Surrogate-model predictions

a film of cubic SrPd2(111) on rosiaite-type PbSb2O6(11-20) was studied in ML-r2SCAN+rVV10 (remark: this method failed a lab check: work of separation), where its work of separation equals 2.1 J/m².
Ni(001) on NiSi(111) was studied in ML-r2SCAN+rVV10 (remark: this method has passed no lab check, and failed one on pairs that react), where its work of separation equals 4.4 J/m².
a film of tetragonal Fe2B(101) on M'-GdTaO4(010) was studied in ML-r2SCAN+rVV10 (remark: this method failed a lab check: work of separation), where its work of separation equals 1.2 J/m².
a film of L12 Ni3Si(100) on marcasite-type CuSe2(010) was studied in ML-r2SCAN+rVV10, where its work of separation equals 2.6 J/m².
Pnma SrHfO3(101) on I4/mmm Ba2SnO4(001) was studied in ML-r2SCAN+rVV10, where its work of separation equals 2.6 J/m².
Within ML-r2SCAN+rVV10, a film of cubic TmAu(110) on β-W(110) is found to have a work of separation of 3.6 J/m².
a film of cubic Co2MnGa(110) on orthorhombic PdSe2(001) was studied in ML-r2SCAN+rVV10 (remark: this method failed a lab check: work of separation), where its work of separation equals 1.7 J/m².
Within ML-r2SCAN+rVV10, a film of cubic YZn(110) on cubic ScNiBi(110) (remark: this method failed a lab check: work of separation) is found to have a work of separation of 2.3 J/m².
Within ML-r2SCAN+rVV10, a film of cubic TmAu(110) on orthorhombic LaInO3(100) (remark: this method failed a lab check: work of separation) is found to have a work of separation of 2.3 J/m².
Within ML-r2SCAN+rVV10, a film of hexagonal Tm(10-10) on CsCl-type HoHg(100) is found to have a work of separation of 2.6 J/m².
Within ML-r2SCAN+rVV10, RuAl(110) on WSi2(001) (remark: this method has passed no lab check, and failed one on pairs that react) is found to have a work of separation of 4.2 J/m².
Within ML-r2SCAN+rVV10, a film of hexagonal InN(0001)B on trigonal La2O3(0001) is found to have a work of separation of 2.1 J/m².
Within ML-r2SCAN+rVV10, a film of trigonal SiTe2(10-10) on orthorhombic Ti3B4(001) is found to have a work of separation of 2.4 J/m².
Within ML-r2SCAN+rVV10, a film of cubic Ir(110) on hexagonal Ru(10-10) is found to have a work of separation of 5.4 J/m².
Pm-3m MgPd(111) on Pm-3m YbHg(111) was studied in ML-r2SCAN+rVV10, where its work of separation equals 2.4 J/m².
a film of cubic Nb3Sn(110) on cubic HfB12(110) was studied in ML-r2SCAN+rVV10, where its work of separation equals 5.9 J/m².
a film of L12 NbRh3(100) on α-SrTa2O6(100) was studied in ML-r2SCAN+rVV10 (remark: this method failed a lab check: work of separation), where its work of separation equals 1.5 J/m².
Within ML-r2SCAN+rVV10, a film of orthorhombic Nb2B3(111) on TaN(10-10) (P-6m2) is found to have a work of separation of 2.1 J/m².
P213 RuSi(110) on Aea2 Si2CN4(100) was studied in ML-r2SCAN+rVV10, where its work of separation equals 1.7 J/m².
a film of orthorhombic Pd2B(010) on cubic Si(100) was studied in ML-r2SCAN+rVV10 (remark: this method failed a lab check: work of separation), where its work of separation equals 2.7 J/m².
Within ML-r2SCAN+rVV10, a film of cubic Laves phase ZrW2(100) on tetragonal Nb3Si2(100) is found to have a work of separation of 4.4 J/m².
Within ML-r2SCAN+rVV10, a film of hexagonal PdTe(10-10) on fcc Pb(100) is found to have a work of separation of 0.9 J/m².
Within ML-r2SCAN+rVV10, a film of hexagonal TaB2(10-11) on cubic Fe3O4(110) is found to have a work of separation of 2.6 J/m².
Within ML-r2SCAN+rVV10, a film of cubic ZnAl2O4(100) on tetragonal LaOF(001) is found to have a work of separation of 2.9 J/m².